Surrogate-model predictions for materials that may not exist:

With ML-r2SCAN, we obtain for SrPt2Mg9 (R-3m) a formation energy of -0.4 eV per atom. With ML-r²SCAN+rVV10, we obtain for ML SnSe/NbS2 a unrelaxed work of separation of 0.5 J/m².